Surrogate-model predictions

According to ML-estimated r2SCAN+rVV10, trigonal CdAs2O6(10-11) with a bcc Nb(110) overlayer (remark: this method failed a lab check: work of separation) has a separation work of 3.8 J/m^2.

At the ML-estimated r2SCAN+rVV10 level, TiN(001) on TaB(101) (remark: this method has passed no lab check, and failed one on pairs that react) shows an ideal work of separation (W_sep) of 2.1 J/m^2.

At the ML-estimated r2SCAN+rVV10 level, orthorhombic CaH2(100) with a fcc Rh(111) overlayer (remark: this method failed a lab check: work of separation) shows a separation work of 2.5 J/m^2.

At the ML-estimated r2SCAN+rVV10 level, monoclinic Ga2Se3(010) with a cubic CoAl(110) overlayer (remark: this method failed a lab check: work of separation) shows a separation work of 1.5 J/m^2.

At the ML-estimated r2SCAN+rVV10 level, cubic LaNi2(100) with a cubic LaRh2(100) overlayer shows a separation work of 3.7 J/m^2.

According to ML-estimated r2SCAN+rVV10, hexagonal In2Se3(10-10) with a η′-Cu6Sn5(100) overlayer (remark: this method failed a lab check: work of separation) has a separation work of 0.8 J/m^2.

At the ML-estimated r2SCAN+rVV10 level, tetragonal AgAuF4(100) with a palmierite-type Sr3V2O8(01-15) overlayer shows a separation work of 0.7 J/m^2.

At the ML-estimated r2SCAN+rVV10 level, Im-3m Li(111) on Im-3m W(111) shows a separation work of 2.6 J/m^2.

At the ML-estimated r2SCAN+rVV10 level, Mn5Si3-type Y5Si3(10-10) with a bcc Li(100) overlayer shows a separation work of 1.5 J/m^2.

According to ML-estimated r2SCAN+rVV10, cubic TiC(100) with a tetragonal Ti5Si4(001) overlayer has a separation work of 3 J/m^2.

At the ML-estimated r2SCAN+rVV10 level, monoclinic Nb6C5(11-1) with a L12 VIr3(111) overlayer shows a separation work of 3.9 J/m^2.

At the ML-estimated r2SCAN+rVV10 level, orthorhombic KAs(010) with a fluorite-type NiSi2(111) overlayer (remark: this method failed a lab check: work of separation) shows a separation work of 0.5 J/m^2.

At the ML-estimated r2SCAN+rVV10 level, hexagonal PtSb(10-11) with an orthorhombic NiSi(001) overlayer shows a separation work of 2.6 J/m^2.

At the ML-estimated r2SCAN+rVV10 level, orthorhombic Sr2PdO3(001) with an orthorhombic NiGe(001) overlayer (remark: this method failed a lab check: work of separation) shows a separation work of 1.1 J/m^2.

According to ML-estimated r2SCAN+rVV10, Fddd RuAl2(001) on P-3m1 Mg3Sb2(0001) has a separation work of 1.5 J/m^2.

According to ML-estimated r2SCAN+rVV10, hexagonal Mg(0001) with a hexagonal NbSi2(0001) overlayer has a separation work of 2.1 J/m^2.